ML-DFT-HSE06 gives Pb5Cd3Mg2Rb5Br25 (P-1) an estimated bandgap energy of 3.74 eV.
ML-r²SCAN+rVV10 predicts that PdRb4P2Se8 (P-1) has an effective mass of a hole (m*h) of 3.7 mₑ.
ML-DFT-r2SCAN predicts that Nb3AgO8 (Cm) has an estimated bandgap energy of 2.05 eV.
ML-r²SCAN+rVV10 with HSE06 band edges gives P4/nmm Ba2OTe(001) on Fm-3m MnSe(100) a VBO (Ba2OTe − MnSe) of -0.73 eV.
ML-r²SCAN+rVV10 gives Np2LiK3S6 (C2/m) a conduction-band effective mass of 13.7 mₑ.
ML-DFT-r2SCAN predicts that PtAu3Sc4 (Cm) has an estimated bandgap energy of 0.00 eV.
ML-HSE06 with spin–orbit coupling predicts that Ga0.625Al0.375As/In0.25Al0.625Ga0.125As0.1875P0.8125, (001) orientation, at the in-plane lattice constant of GaAs (remark: this method failed a lab check) has a CBO (In0.25Al0.625Ga0.125As0.1875P0.8125 − Al0.375Ga0.625As) of -0.28 eV.
ML-DFT-r2SCAN gives ScAl3 on an AlGaSb2(110) substrate an interfacial energy of 0.87 J m-2.
ML-r²SCAN+rVV10 with HSE06 band edges predicts that Cmce KO(110) on Pm-3m Ca3PN(110) has a VBO (KO − Ca3PN) of -2.67 eV.
an ML model of a dielectric-dependent hybrid with spin–orbit coupling predicts that Na0.5K0.5NbO3/CaZrO3, (001) orientation, at the in-plane lattice constant of KTa0.25Nb0.75O3 (remark: this method failed a lab check) has a VBO (K0.5Na0.5NbO3 − CaZrO3) of 0.52 eV.
ML-r²SCAN with HSE06 band edges predicts that PdGe on a diamond(111) substrate (remark: this method failed a lab check) has an Ec − EF at the interface of 4.26 eV.
ML-DFT-HSE06 gives a substitutional C impurity at the O site in V4Sr3Ba3O16 (R-3m) (remark: further charges may be stable) a (0/−) charge transition level above the VBM of 3.46 eV.
ML-DFT-r2SCAN gives NiMgGe2 (Cmcm) an estimated bandgap energy of 0.00 eV.
ML-DFT-r2SCAN predicts that the (0001) Ni3BaPd2 surface (P6/mmm) has an E_vac − EF of 2.89 eV.
ML-r²SCAN+rVV10 gives amorphous Ti0.55Pb0.45O1.55 (remark: a learned potential made the glass) a formation energy of -2.61 eV atom⁻¹.
ML-DFT-r2SCAN predicts that a dilute Si solute in Zr (P63/mmc) has an enthalpy of solution from the pure element of -0.98 eV.
ML-DFT-r2SCAN gives HgU2N2 (Imm2) an estimated bandgap energy of 0.00 eV.
ML-DFT-HSE06 predicts that C2Ti3S8 (P4332) has a heat of formation of -0.86 eV atom⁻¹.
ML-r²SCAN+rVV10 predicts that Sn2CdCl6 (P-3) (remark: without LO-TO splitting) has a highest-frequency Γ mode without LO–TO splitting of 256 cm^-1.
ML-r²SCAN+rVV10 predicts that a zircon-type HfSiO4(110)/rhombohedral RbNdS2(10-11) junction (remark: this method failed a lab check) has a work of separation of 0.54 J m-2.
ML-r²SCAN+rVV10 gives C20H14ClNO4 (P-1) an estimated bandgap energy of 2.36 eV.
ML-r²SCAN+rVV10 gives C6H16Cl2N2Cu (Cc) a conduction-band effective mass of 23.5 mₑ.
ML-DFT-r2SCAN predicts that Bi4Zn2Ti3Zr5 (P3m1) has a free-carrier plasma frequency of 1.58 eV.
ML-DD-RSH-CAM gives the Ag vacancy in BeAg2SiS4 (I-4) (remark: further charges may be stable) a (0/−) charge transition level above the VBM of 0.29 eV.
ML-DFT-HSE06 predicts that ZnSiO3 (zinc metasilicate) (P2_1) (remark: without LO-TO splitting) has a highest-frequency Γ mode without LO–TO splitting of 1106 cm^-1.
ML-DFT-r2SCAN gives a single Al ↔ Li site swap in AlLiK2P2 (Ibam) (charge: 0) an energy required to interchange two atoms on nearby lattice sites of 1.50 eV.
ML-r²SCAN+rVV10 and HSE06 gives MnC12O4H8Se2Cl2 (P-1) a high-frequency dielectric constant of 3.23.
ML-r²SCAN+rVV10 gives In2AlMg3F15 (P-1) an estimated bandgap energy of 5.88 eV.
ML-r²SCAN+rVV10 gives the (110) Cd2AuCo3La2 surface (P-4m2) a surface energy σ of 1.18 J m-2.
ML-r²SCAN+rVV10 predicts that amorphous La0.75In0.18Al0.07O1.5 (remark: a learned potential made the glass) has a modulus of elasticity in tension of 82 GPa.
ML-HSE06, on the structure from r²SCAN+U predicts that NiMnY2O6 (P21/c) has an ε∞ (HSE06) of 5.31.
ML-DFT-r2SCAN gives MnCaTeO6 (P312) a G-modulus of 61 GPa.